Estimates for ideal, clean interfaces

surrogate r²SCAN+rVV10 run on film of tetragonal Hf2Si(211) on cubic Na2Se(110) (remark: this method failed a lab check: work of separation) finished: work of separation = 1.11 J/m²
surrogate r²SCAN+rVV10 run on CoAl(110) deposited on KMgF3(110) (remark: this method failed a lab check: a work of adhesion's change between two substrates) finished: work of separation = 0.55 J/m²
surrogate r²SCAN+rVV10 run on film of orthorhombic ZrTe5(010) on hexagonal VB2(10-11) finished: work of separation = 0.7 J/m²
surrogate r²SCAN+rVV10 run on film of tetragonal Ta5Si3(101) on cubic YH2(110) finished: work of separation = 2.65 J/m²
surrogate r²SCAN+rVV10 run on Cu(001) deposited on BaSO4(100) (remark: this method failed a lab check: a work of adhesion's change between two substrates) finished: work of separation = 0.59 J/m²
surrogate r²SCAN+rVV10 run on Cmcm VB(010) on Fd-3m Ge(100) (remark: this method failed a lab check: work of separation) finished: work of separation = 3.26 J/m²
surrogate r²SCAN+rVV10 run on film of tetragonal Ta5Ge3(101) on tetragonal Pd4Se(100) finished: work of separation = 4.25 J/m²
surrogate r²SCAN+rVV10 run on film of cubic Al(110) on orthorhombic Cr3C2(001) finished: work of separation = 3.36 J/m²